Approximate values from a learned model.

[ML-r2SCAN+rVV10 and r2SCAN] tetragonal Sr₄P₂Te (space group I4̄2d): largest thickness coupling k2 = 0.84 %
[ML-DFT-r2SCAN] BaGeCl2F11 (space group P21): largest thickness coupling k2 = 0.98 %
[ML-r2SCAN+rVV10 and r2SCAN] orthorhombic ErCsGeS₄ (space group P2₁2₁2₁): largest thickness coupling k2 = 0.00 %
[ML-DFT-r2SCAN] monoclinic Sn₃SiO₅ (space group P2₁): largest thickness coupling k2 = 1.36 %
[ML-DFT-r2SCAN] Sr2MgHfS5 (space group Cmc21): largest thickness coupling k2 = 8.69 %
[ML-DFT-r2SCAN] hexagonal Hf₃PuBaO₉ (space group P6̄c2): largest thickness coupling k2 = 0.33 %
[ML-r2SCAN+rVV10 and r2SCAN] hexagonal Mg₂BN₂Cl (space group P6̄m2): largest thickness coupling k2 = 1.60 %
[ML-r2SCAN+rVV10 and r2SCAN] monoclinic CuZn₇TeS₇ (space group C2): largest thickness coupling k2 = 0.28 %
[ML-r2SCAN and HSE06] trigonal TiWSrO₆ (space group P312): largest thickness coupling k2 = 0.02 %
[ML-r2SCAN+rVV10 and r2SCAN] monoclinic GaTlSBr₄ (space group C2): largest thickness coupling k2 = 3.28 %
[ML-DFT-r2SCAN] ZnAl4As4Se (space group R3m): largest thickness coupling k2 = 0.05 %
[ML-DFT-r2SCAN] Al2PbO4 (space group Ama2): largest thickness coupling k2 = 5.10 %
[ML-DFT-r2SCAN] monoclinic Mg₄SrBa₃F₁₆ (space group Cm): largest thickness coupling k2 = 5.99 %
[ML-DFT-r2SCAN] GdGe17Si6O47F (space group P1): largest thickness coupling k2 = 1.09 %
[ML-r2SCAN+rVV10 and r2SCAN] Ag2YGaSe4 (space group I-4): largest thickness coupling k2 = 1.02 %
[ML-r2SCAN+rVV10 and r2SCAN] tetragonal N₂₄H₂₀BRb (space group I4̄2m): largest thickness coupling k2 = 0.21 %